Surrogate-model predictions

{"compound": "Fm-3m Li2Te(110)/F-43m YPtSb(110) interface", "method": "ML-predicted r2SCAN+rVV10", "ideal work of separation [J m⁻²]": 1.11}
{"compound": "In(101)/FeB-structured TiSi(110) stack", "method": "ML-predicted r2SCAN+rVV10", "remark": "this method has passed no lab check, and failed one on pairs that react", "ideal work of separation [J m⁻²]": 1.5}
{"compound": "P-3m1 CaMg2N2(0001)/P63/mmc InSe(0001) interface", "method": "ML-predicted r2SCAN+rVV10", "ideal work of separation [J m⁻²]": 0.42}
{"compound": "Pnma FeB(001) on C2/m Al2O3(100)", "method": "ML-predicted r2SCAN+rVV10", "remark": "this method failed a lab check: work of separation", "ideal work of separation [J m⁻²]": 0.93}